| Compound | Symmetry | Method | Valence spin splitting coefficient α [eV Å] |
|---|---|---|---|
| CsBa2SnSe4Br | I4/mcm | ML-r2SCAN + spin-orbit coupling | 0.000 |
| C14H18At2N2Zn | P-1 | ML-r2SCAN + spin-orbit coupling | 0.000 |
| K8N2Te | I4_1md | ML-r2SCAN + spin-orbit coupling | 0.088 |
| KTi2P5O17 | P21/m | ML-r2SCAN + spin-orbit coupling | 0.000 |
| RbBaTiTaO6 | R3m | ML-r2SCAN + spin-orbit coupling | 0.080 |
| Ba3Ga3N5 | C2/c | ML-r2SCAN + spin-orbit coupling | 0.000 |
| GeV2O6 | C2/m | ML-r2SCAN + spin-orbit coupling | 0.000 |
| AgTiNbO5 | P2_1/c | ML-r2SCAN + spin-orbit coupling | 0.000 |
| AgCuPS3 | P2_1/c | ML-r2SCAN + spin-orbit coupling | 0.000 |
| La2Ce6Te9Se3 | Pnma | ML-r2SCAN + spin-orbit coupling | 0.000 |
| Rb3LaSc2Se6 | C2/m | ML-r2SCAN + spin-orbit coupling | 0.000 |
| Bi2AlRhO6 | Fm-3m | ML-r2SCAN + spin-orbit coupling | 0.000 |
| PrF2Cl | P2_1/m | ML-r2SCAN + spin-orbit coupling | 0.000 |
| La3Y2BiO9 | P-3m1 | ML-r2SCAN + spin-orbit coupling | 0.000 |
| La2O3 | P2_1/m | ML-r2SCAN + spin-orbit coupling | 0.000 |
| BaThMoN4 | P2_1/m | ML-r2SCAN + spin-orbit coupling | 0.000 |